# Output of a DFT surrogate for known or invented materials

ML-r2SCAN meta-GGA predicts that CaGa2Sb2O7 [Ccce] has a static dielectric constant of 10.1.